At the ML-r²SCAN level, Ca4NbNi2Ge14Au6 (Cmm2, no. 35) shows a 11 component of the elastic stiffness tensor in Voigt notation of 137 GPa.